Estimates from a network trained on simulations for known or invented materials.

Within an ML model of the study of adsorption in HSE06+D4 (starting from r²SCAN's structures), trigonal Ba7Nb4CrO20 (0001) (P3m1) is found to have a CO adsorption energy (HSE06+D4) of -0.3 eV.
tetragonal Ta5Ge (001) (P4/mmm) was studied in an ML model of the study of adsorption in HSE06 (starting from r²SCAN's structures), where its O adsorption energy (HSE06) equals -2.1 eV.
cubic NaCu6O8 (111) (Fm-3m) was studied in an ML model of the study of adsorption in HSE06 (starting from r²SCAN+rVV10's structures), where its S adsorption energy (HSE06) equals 0.3 eV.
Within ML-r2SCAN, the (10-1) surface of K2Si9TeAs4 (P21/m) is found to have a ΔE_H* (r2SCAN) of -0.4 eV.
Within an ML model of the study of adsorption in HSE06+D4 (starting from r²SCAN+rVV10's structures), hexagonal CdTe (10-10) (P63mc) is found to have a CO adsorption energy (HSE06+D4) of -0.2 eV.
cubic YAu (110) (Pm-3m) was studied in ML-r2SCAN, where its ΔE_C* (r2SCAN) equals 2.6 eV.
orthorhombic V2MnSi6 (510) (P2221) was studied in an ML model of the study of adsorption in HSE06+D4 (starting from r²SCAN's structures), where its HSE06+D4 adsorption energy of oxygen equals -1.2 eV.
orthorhombic Rh2TaSi (011) (Cmcm) was studied in ML-RPBE, where its carbon adsorption energy calculated with the RPBE functional equals 2.0 eV.
orthorhombic W13Mo3 (210) (Amm2) was studied in ML-RPBE, where its carbon adsorption energy calculated with the RPBE functional equals 1.0 eV.
Within ML-r2SCAN, rhombohedral Zr8C4O3 (0001) (R-3m) is found to have a ΔE_F* (r2SCAN) of -3.1 eV.
Within an ML model of the study of adsorption in HSE06+D4 (starting from r²SCAN's structures), orthorhombic AgIrAs2 (131) (Pmc21) is found to have a H2O adsorption energy (HSE06+D4) of -0.7 eV.
monoclinic Ni2Pd4GaSi5 (100) (P21) was studied in an ML model of the study of adsorption in HSE06+D4 (starting from r²SCAN's structures), where its HCOO adsorption energy (HSE06+D4) equals -1.7 eV.